Machine-learning estimates, not calculations

When the tetragonal WB(001)/tetragonal Ta2Ni(101) interface is calculated with ML-predicted r2SCAN+rVV10, the work of separation is 5.08 J/m².
We ran ML-predicted r2SCAN+rVV10 on the hexagonal Zr5Ge3(10-10)/hexagonal LaZn5(10-10) interface and found that its work of separation is 3.06 J/m².
We ran ML-predicted r2SCAN+rVV10 on the cubic TaC(100)/cubic MgAu(111) interface and found that its work of separation is 1.57 J/m².
We ran ML-predicted r2SCAN+rVV10 on the tetragonal TaRu(101)/orthorhombic TaNi3(100) interface and found that its work of separation is 5.05 J/m².
When Fm-3m AgBr(100) on F-43m TiCoSb(110) is calculated with ML-predicted r2SCAN+rVV10, the work of separation is 1.34 J/m².
We ran ML-predicted r2SCAN+rVV10 on the trigonal TiSe2(0001)/rhombohedral RbTmO2(0001) interface (remark: this method failed a lab check: work of separation) and found that its work of separation is 0.43 J/m².
When the orthorhombic BaGeO3(001)/hexagonal MgTe(10-10) interface is calculated with ML-predicted r2SCAN+rVV10, the work of separation is 0.69 J/m².
When the hexagonal V2AlC(10-10)/cubic LaP(100) interface is calculated with ML-predicted r2SCAN+rVV10 (remark: this method failed a lab check: work of separation), the work of separation is 1.33 J/m².
We ran ML-predicted r2SCAN+rVV10 on P4/mmm NbRu(101) on C2 Ni5Ge3(100) and found that its work of separation is 4.36 J/m².
We ran ML-predicted r2SCAN+rVV10 on the hexagonal WSe2(0001)/tetragonal KInTe2(100) interface and found that its work of separation is 0.22 J/m².
When the cubic ZrB12(110)/cubic CaF2(110) interface is calculated with ML-predicted r2SCAN+rVV10 (remark: this method failed a lab check: work of separation), the work of separation is 1.22 J/m².
When the hexagonal Ti3Al(10-10)/rhombohedral ZrCl2(0001) interface is calculated with ML-predicted r2SCAN+rVV10 (remark: this method failed a lab check: work of separation), the work of separation is 0.45 J/m².